Estimated by a model fitted to DFT

| Compound | Theory | Remark | Result |
|---|---|---|---|
| film of CuAu3(110) on B13C2(01-12) | ML-estimated r2SCAN+rVV10 | - | separation work 2.86 J m⁻² |
| Au(001) on GaPO4(01−12) (berlinite structure) | ML-estimated r2SCAN+rVV10 | this method failed a lab check: a work of adhesion's change between two substrates | ideal work of separation (W_sep) 0.63 J m⁻² |
| film of ZrRh3(100) on Sr4As2O(001) | ML-estimated r2SCAN+rVV10 | this method failed a lab check: work of separation | separation work 1.71 J m⁻² |
| film of KTaO3(110) on XeF4(10-2) | ML-estimated r2SCAN+rVV10 | - | separation work 1.86 J m⁻² |
| film of CoSi2(110) on NaHF2(11-20) | ML-estimated r2SCAN+rVV10 | this method failed a lab check: work of separation | separation work 0.68 J m⁻² |
| Fd-3m HfMo2(110) on Pm-3m PrMg(110) | ML-estimated r2SCAN+rVV10 | - | separation work 3.03 J m⁻² |
| P4/mmm PdHg(101) on P42/mnm SnO2(100) | ML-estimated r2SCAN+rVV10 | this method failed a lab check: work of separation | separation work 0.78 J m⁻² |
| film of NaHoS2(0001) on ScAl3C3(0001) | ML-estimated r2SCAN+rVV10 | - | separation work 1.62 J m⁻² |
| film of PtIn2(111) on Co2FeAl(110) | ML-estimated r2SCAN+rVV10 | - | separation work 2.2 J m⁻² |
| film of ScB2(11-20) on Cu2GeTe3(010) | ML-estimated r2SCAN+rVV10 | - | separation work 1.66 J m⁻² |
| film of Pd(110) on HoMg(110) | ML-estimated r2SCAN+rVV10 | - | separation work 4.49 J m⁻² |
| film of CdSnP2(110) on SrHfO3(001) | ML-estimated r2SCAN+rVV10 | - | separation work 1.17 J m⁻² |
| film of Hf3Al3C5(0001) on Si2N2O(010) | ML-estimated r2SCAN+rVV10 | this method failed a lab check: work of separation | separation work 2.72 J m⁻² |
| film of Ca3SiO(110) on ZnWO4(110) | ML-estimated r2SCAN+rVV10 | - | separation work 1.8 J m⁻² |
| film of RbO(011) on SmSI(0001) | ML-estimated r2SCAN+rVV10 | - | separation work 0.31 J m⁻² |
| film of LaCu2(10-10) on MnIr(110) | ML-estimated r2SCAN+rVV10 | - | separation work 3.45 J m⁻² |
| film of Mo3B2(100) on YNiBi(110) | ML-estimated r2SCAN+rVV10 | this method failed a lab check: work of separation | separation work 2.97 J m⁻² |
| film of ZnF2(100) on PbO(100) | ML-estimated r2SCAN+rVV10 | - | separation work 0.32 J m⁻² |
| Cmc21 MoP2(021) on I4/mmm WSi2(001) | ML-estimated r2SCAN+rVV10 | - | separation work 2.62 J m⁻² |
| Ca(111) on SnO2(101) (rutile structure) | ML-estimated r2SCAN+rVV10 | this method failed a lab check: a work of adhesion's change between two substrates | ideal work of separation (W_sep) 4.07 J m⁻² |
| film of V3Sn(100) on Bi2Ir2O7(100) | ML-estimated r2SCAN+rVV10 | - | separation work 4.67 J m⁻² |
| film of MgAu(110) on ScVO4(110) | ML-estimated r2SCAN+rVV10 | this method failed a lab check: work of separation | separation work 0.88 J m⁻² |
| film of Cu(111) on KLaS2(10-14) | ML-estimated r2SCAN+rVV10 | this method failed a lab check: work of separation | separation work 0.84 J m⁻² |
| film of YZn(111) on MoSi2(001) | ML-estimated r2SCAN+rVV10 | - | separation work 2.93 J m⁻² |
| P2/c YTaO4(001) on P21/m ZrS3(001) | ML-estimated r2SCAN+rVV10 | - | separation work 0.28 J m⁻² |
| Ta(110)–SnO2(100) (rutile type) interface | ML-estimated r2SCAN+rVV10 | this method failed a lab check: a work of adhesion's change between two substrates | ideal work of separation (W_sep) 4.62 J m⁻² |
| Pm-3m TlCl(110) on Ibam SiS2(100) | ML-estimated r2SCAN+rVV10 | - | separation work 0.16 J m⁻² |
| Os(0001) on GeO2(0001) (quartz structure) | ML-estimated r2SCAN+rVV10 | this method failed a lab check: a work of adhesion's change between two substrates | ideal work of separation (W_sep) 0.68 J m⁻² |
| Fm-3m Pd(100) on P4/mmm FePt(101) | ML-estimated r2SCAN+rVV10 | - | separation work 3.78 J m⁻² |
| film of β-Co(100) on CdP2(110) | ML-estimated r2SCAN+rVV10 | this method failed a lab check: work of separation | separation work 2.92 J m⁻² |
| P4/mmm MnPt(110) on Fm-3m MgSe(100) | ML-estimated r2SCAN+rVV10 | this method failed a lab check: work of separation | separation work 1.21 J m⁻² |
| film of Cu(111) on Bi2Se3(0001) | ML-estimated r2SCAN+rVV10 | this method failed a lab check: work of separation | separation work 0.96 J m⁻² |